Machine-learning estimates (not simulated directly)

AlBO₆SiV [P2₁/c] by ML-DFT-HSE06 → estimated E_gap 4.28 eV
pyrochlore thulium titanate by ML-DFT-HSE06 → ε(0) 156
amorphous Ge30Sb31Se33S6 by ML-r2SCAN with HSE06's shift (remark: a learned potential made the glass; this method failed a lab check) → estimated optical band gap Eg from the Tauc plot 0.55 eV
In₀.₃₁₂₅Al₀.₃₁₂₅Ga₀.₃₇₅As/Ga₀.₆₂₅Al₀.₃₇₅As heterojunction, pseudomorphic on InP(001) by ML-HSE06+SOC (remark: this method failed a lab check) → conduction band offset of Al₀.₃₇₅Ga₀.₆₂₅As with respect to In₀.₃₁₂₅Al₀.₃₁₂₅Ga₀.₃₇₅As 0.20 eV